{"compound": "BiTaO4(010) on top of NiBr2(0001), coincidence cell 2", "method": "ML-r2SCAN+rVV10", "remark": "this method failed a lab check", "work of separation [J/m²]": 0.22}
{"compound": "Mo3Ge(100) on top of Sn(101)", "method": "ML-r2SCAN+rVV10", "remark": "this method failed a lab check", "work of separation [J/m²]": 2.71}
{"compound": "Cu(100) on top of TlAlF4(001)", "method": "ML-r2SCAN+rVV10", "remark": "this method failed a lab check", "work of separation [J/m²]": 0.38}
{"compound": "ScSe(100) on top of CoGe2(110)", "method": "ML-r2SCAN+rVV10", "remark": "this method failed a lab check", "work of separation [J/m²]": 1.71}
{"compound": "Cu3Sn(001) on top of KLaS2(0001)", "method": "ML-r2SCAN+rVV10", "remark": "this method failed a lab check", "work of separation [J/m²]": 0.27}
{"compound": "Fe(100) on top of Cu(111)", "method": "ML-r2SCAN+rVV10", "remark": "this method failed a lab check", "work of separation [J/m²]": 3.19}
{"compound": "InVO4(010) on top of Au(111)", "method": "ML-r2SCAN+rVV10", "remark": "this method failed a lab check", "work of separation [J/m²]": 0.87}
{"compound": "KCl(100) on top of Sr2Ta2O7(010)", "method": "ML-r2SCAN+rVV10", "remark": "this method failed a lab check", "work of separation [J/m²]": 0.50}